In place of calculations or measurements, all entries below give a machine-learned model's estimate of what the named method would yield. Some random noise has been added.

Note on a layer of Pt(111) on a substrate of B-ended aluminium diboride-type TiB2(0001) with Cl at 3.6 atoms per nm² sandwiched between them (remark: this method has passed no lab check, and failed one on pairs that react): relaxed separation work with ML-estimated r2SCAN+rVV10 is 1.5 J/m2.
System: an overlayer of Os(0001) on ZrO2(101) (tetragonal zirconia structure) with 8.8 atoms of N per square nanometre at the buried interface (remark: this method failed a lab check: a work of adhesion's change between two substrates); functional: ML-estimated r2SCAN+rVV10; work of separation: 1.26 J/m2.
The predicted work of separation (relaxed, with the impurity staying on whichever surface gives the lower energy) for LaScO3(100) (orthorhombic perovskite structure) coated with Mo(110), with a sheet density of 5.5e14 F atoms per cm² at the boundary (remark: this method failed a lab check: a work of adhesion's change between two substrates), using ML-estimated r2SCAN+rVV10, is 2.0 J/m².
For monazite-type LaPO4(010) covered first with H impurities at 1.2e15 cm⁻² and then with Sb(0001) (remark: this method failed a lab check: a work of adhesion's change between two substrates), the interfacial work of separation expected from ML-estimated r2SCAN+rVV10 is about 0.46 J/m².
ML-estimated r2SCAN+rVV10 work of separation (relaxed separated slabs minus the joined interface, per unit area, with the impurity on its preferred side) for BaO-ended BaSnO3(001) (cubic perovskite structure) coated with Ir(111), with C at a coverage of 0.12 ML at the boundary (remark: this method failed a lab check: a work of adhesion's change between two substrates): about 1.1 J/m².
Here the work of separation for a film of Cu(111) on lithium niobate-type LiTaO3(10-10) with B at a coverage of 0.38 ML at the interface (remark: not checked against measurements) is given by ML-estimated r2SCAN as about 1.1 J/m2.
For the relaxed film-substrate work of separation for the Nb(110)/HfSi(210) (FeB structure) interface with 1.0e15 F atoms per square centimetre (remark: not checked against measurements), the ML-estimated r2SCAN value is about 0.8 J/m².
Q: What is the ML-estimated r2SCAN+rVV10 film-substrate work of separation (including relaxation, with the impurity remaining on the surface where it is more stable) for an overlayer of Nb(110) on SrO-ended cubic perovskite-type SrTiO3(001) with C at a coverage of 0.25 ML at the buried interface (remark: this method failed a lab check: a work of adhesion's change between two substrates)? A: 1.2 J/m².
This section concerns an overlayer of Cr(110) on CrB-type NbB(111) with Cr at 9.7 atoms per nm² at the buried interface (remark: not checked against measurements), whose work of separation (relaxed separated slabs minus the joined interface, per unit area, with the impurity on its preferred side) in ML-estimated r2SCAN is about 4.8 J/m2.
The ML-estimated r2SCAN number for the work of separation (relaxed separated slabs minus the joined interface, per unit area, with the impurity on its preferred side) of an interface holding a sheet density of 7.4e14 Cl atoms per cm² between Mo(110) and LaAlO3(10-14) (rhombohedral perovskite structure) (remark: not checked against measurements) is 0.1 J/m².
Note that the ML-estimated r2SCAN work of separation for the interface between Ru(0001) and tugarinovite-type MoO2(010) containing 2.5 atoms/nm² of Al (remark: not checked against measurements) is 1.7 J/m².
Estimated relaxed separation energy per unit area for a film of La(111) on fluorite-type CaF2(110) with O impurities at 4.8e14 cm⁻² at the interface (remark: this method failed a lab check: a work of adhesion's change between two substrates) (ML-estimated r2SCAN+rVV10): 0.9 J/m².
The table lists the ML-estimated r2SCAN work of separation (relaxed separated slabs minus the joined interface, per unit area, with the impurity on its preferred side) for a layer of Ti(0001) on a substrate of CaF2(111) (fluorite structure) with 1.1e15 atoms/cm² of Mg sandwiched between them (remark: not checked against measurements) as about 0.6 J/m2.
